Mg7Zn32CdO40 (space group P1), at 300 K
functional: ML-r²SCAN
lattice thermal conductivity without isotope scattering: 16.9 W/(m K)

cubic germanium(111) grown on antiferroelectric lead zirconate (100)
functional: ML-r2SCAN+rVV10
remark: this method failed a lab check
ideal work of separation (W_sep): 0.96 J m-2

SrIn4 (space group C2/m)
functional: ML-r²SCAN
incompressibility: 39.3 GPa

matlockite-type barium hydride bromide (001) grown on orthorhombic scandium(III) sulfide (001)
functional: ML-r2SCAN+rVV10
remark: this method failed a lab check
ideal work of separation (W_sep): 0.45 J m-2

VAgF5 (space group P1, triclinic)
functional: ML-r²SCAN
low-frequency dielectric constant: 7.9

boron monoarsenide (space group F-43m, cubic), point defect Mo_As
functional: ML-r2SCAN with HSE06 band edges
remark: further charges may be stable
(0/−) thermodynamic transition level above the valence band edge: 1.19 eV

Bi (space group C2/m), dilute Al solute
functional: ML-r2SCAN+rVV10
dissolution energy from the elemental solute: 0.59 eV

Nb5B2As(10-11) surface (space group P-31m, trigonal)
functional: ML-r²SCAN
work function φ: 3.67 eV